Predictions of a model fitted to DFT for real and hypothetical materials.

Calculations on Ca6Te3Pd2O19 [P-1, triclinic] with ML-PBE0 yield a high-frequency dielectric constant of 4.08.
Calculations on YTbAl2O6 [R32, rhombohedral] with ML-r2SCAN yield an electronic part of the relative permittivity at the r²SCAN level of 3.94.
With ML-r2SCAN, we obtain for MgZn2Te3 [Cc, monoclinic] a high-frequency dielectric constant of 6.70.
With ML-HSE06, we obtain for Ag2Te2S7 [P2/c, monoclinic] a high-frequency dielectric constant of 8.1.
With ML-r2SCAN, we obtain for GaGdTiO5 [C2/c, monoclinic] an electronic part of the relative permittivity at the r²SCAN level of 4.70.
Calculations on Ba2YFeO6 [Fm-3m] with ML-r2SCAN+U and HSE06 yield a high-frequency dielectric constant of 5.65.
With ML-PBEsol+U, we obtain for sodium metaaluminate [Ia-3d, cubic] a high-frequency dielectric constant of 2.53.
Calculations on Ga2CuBi5O14 [P21, monoclinic] with ML-HSE06 yield a high-frequency dielectric constant of 6.01.
Calculations on Al2AsPO7 [Cmc21, orthorhombic] with ML-r2SCAN yield an electronic part of the relative permittivity at the r²SCAN level of 2.83.
Calculations on La3Ti7V6O29 [P1, triclinic] with ML-r2SCAN+U and HSE06 yield a high-frequency dielectric constant of 5.91.
Calculations on rubidium lithium sulfate [P31c, trigonal] with ML-r2SCAN yield a high-frequency dielectric constant of 2.19.
With ML-r2SCAN, we obtain for CsRbPbGeO4 [R3] an electronic part of the relative permittivity at the r²SCAN level of 3.22.
With ML-r2SCAN, we obtain for Cd2SnSb4 [Pnma, orthorhombic] a high-frequency dielectric constant of 19.7.
With ML-HSE06, we obtain for Ca2CoWO6 [P1] a high-frequency dielectric constant of 4.35.
With ML-PBE0, we obtain for Ac2Hf2TaNbO12 [P2, monoclinic] a high-frequency dielectric constant of 3.91.
Calculations on RbBaP3O6N3H3 [C2/m, monoclinic] with ML-HSE06 yield a high-frequency dielectric constant of 2.60.